PdTe2 on Ge(110) by ML-r²SCAN → interface energy 0.56 J/m²
tungsten digermanide on top of Ga2AsP(110) by ML-r²SCAN → interface energy 1.22 J/m²
calcium monosilicide on top of gallium nitride (0001) by ML-r²SCAN → interface energy 0.98 J/m²
CaSi on β-Ga2O3(010) by ML-r²SCAN → interface energy -1.54 J/m²
copper diselenide on top of cadmium telluride (001) by ML-r²SCAN → interface energy 0.22 J/m²
LaNi5 on In2AsP(110) by ML-r²SCAN → interface energy -0.55 J/m²
Pd2Ge on InAs(110) by ML-r²SCAN → interface energy 0.73 J/m²
YPd3 on top of AlGaSb2(001) by ML-r²SCAN → interface energy 0.08 J/m²
ScNiGa2 on top of zinc selenide (110) by ML-r²SCAN → interface energy 0.08 J/m²
magnesium diboride on top of InAlP2(001) by ML-r²SCAN → interface energy 0.39 J/m²
lanthanum monogermanide on top of zinc oxide (000-1) by ML-r²SCAN → interface energy -4.29 J/m²
ErZn12 on top of silicon(001), with segregated Ge by ML-r²SCAN → interface energy 0.96 J/m²